Estimates for ideal, clean interfaces

## AlTi4N3 (0001) grown on V3Sb (100)
surrogate r²SCAN+rVV10 results
W_sep: 3.84 J m⁻²

## I4/mcm CuAl2(110) on P63/mmc Re(0001)
surrogate r²SCAN+rVV10 results
W_sep: 4.46 J m⁻²

## Mo3Al2C (100) grown on rhombohedral Ga2O3 (10-11)
surrogate r²SCAN+rVV10 results
remark: this method failed a lab check: work of separation
W_sep: 2.53 J m⁻²

## Pca21 HfO2(100) on Cmcm Ca3VN3(100)
surrogate r²SCAN+rVV10 results
W_sep: 1.47 J m⁻²

## Ga4GeO8 (20-1) grown on CaPtF6 (11-20)
surrogate r²SCAN+rVV10 results
W_sep: 1.06 J m⁻²

## CdAs2 (100) grown on Sr2Ge (010)
surrogate r²SCAN+rVV10 results
W_sep: 1.51 J m⁻²

## tetragonal ZrO2 (001) grown on LaAsTe (001)
surrogate r²SCAN+rVV10 results
W_sep: 0.85 J m⁻²

## CuS (0001) grown on Yb (110)
surrogate r²SCAN+rVV10 results
W_sep: 2.65 J m⁻²

## CuBr (110) grown on GaF3 (10-14)
surrogate r²SCAN+rVV10 results
W_sep: 0.46 J m⁻²

## Mo3B2 (201) grown on YZn (110)
surrogate r²SCAN+rVV10 results
W_sep: 3.62 J m⁻²

## Ti3InN (111) grown on La2O2Se (0001)
surrogate r²SCAN+rVV10 results
remark: this method failed a lab check: work of separation
W_sep: 1.72 J m⁻²

## Pnma PdGe(101) on F-43m BeS(111)A
surrogate r²SCAN+rVV10 results
remark: this method failed a lab check: work of separation
W_sep: 0.9 J m⁻²

## P-31c Ti3O(0001) on I-42d SiO2(101)
surrogate r²SCAN+rVV10 results
remark: this method failed a lab check: work of separation
W_sep: 3.75 J m⁻²

## TiSi (001) grown on SnS2 (0001)
surrogate r²SCAN+rVV10 results
remark: this method failed a lab check: work of separation
W_sep: 1.81 J m⁻²

## FeF2 (110) grown on BP (100)
surrogate r²SCAN+rVV10 results
W_sep: 1.18 J m⁻²

## La(001) on Zr-ended SrZrO3(101) (orthorhombic perovskite structure)
surrogate r²SCAN+rVV10 results
remark: this method failed a lab check: a work of adhesion's change between two substrates
W_sep: 1.68 J m⁻²

## Ti (0001) grown on cubic ZrO2 (110)
surrogate r²SCAN+rVV10 results
remark: this method failed a lab check: work of separation
W_sep: 2.78 J m⁻²

## P-6m2 MoC(10-10) on Pa-3 PdAs2(111)
surrogate r²SCAN+rVV10 results
W_sep: 2.5 J m⁻²

## Pm-3m PbTiO3(110) on Pnma MoO3(100)
surrogate r²SCAN+rVV10 results
W_sep: 0.53 J m⁻²

## Ni3Sn4 (100) grown on Zr (10-11)
surrogate r²SCAN+rVV10 results
W_sep: 3.46 J m⁻²

## MgTiO3 (0001) (ilmenite type) covered by CuZn (110)
surrogate r²SCAN+rVV10 results
remark: this method failed a lab check: a work of adhesion's change between two substrates
W_sep: 0.77 J m⁻²

## P41212 TeO2(110) on P-3m1 Ag2BaS2(0001)
surrogate r²SCAN+rVV10 results
W_sep: 0.57 J m⁻²

## BaO-terminated BaTiO3 (001) (cubic perovskite type) covered by Ce (001)
surrogate r²SCAN+rVV10 results
remark: this method failed a lab check: a work of adhesion's change between two substrates
W_sep: 1.08 J m⁻²

## LaRh2 (100) grown on tetragonal YSi2 (001)
surrogate r²SCAN+rVV10 results
W_sep: 4.02 J m⁻²

## CoPt (100) grown on Ni2Si (100)
surrogate r²SCAN+rVV10 results
W_sep: 4.59 J m⁻²

## CoSn (0001) grown on ScAl3 (111)
surrogate r²SCAN+rVV10 results
W_sep: 3.19 J m⁻²

## LaAlO3 (10−10) (rhombohedral perovskite type) covered by Ir (111)
surrogate r²SCAN+rVV10 results
remark: this method failed a lab check: a work of adhesion's change between two substrates
W_sep: 1.27 J m⁻²

## I4/mcm Ta2Si(211) on R-3m NaHF2(11-20)
surrogate r²SCAN+rVV10 results
remark: this method failed a lab check: work of separation
W_sep: 0.78 J m⁻²

## TmNiSb (110) grown on SnO2 (110)
surrogate r²SCAN+rVV10 results
W_sep: 1.88 J m⁻²

## Pt3Si (11-1) grown on Tl2O (0001)
surrogate r²SCAN+rVV10 results
remark: this method failed a lab check: work of separation
W_sep: 1.21 J m⁻²

## perovskite CaSnO3 (010) grown on Cu2ZnSnSe4 (100)
surrogate r²SCAN+rVV10 results
W_sep: 0.58 J m⁻²

## Cu3Sn (100) grown on CoPt (101)
surrogate r²SCAN+rVV10 results
W_sep: 3.4 J m⁻²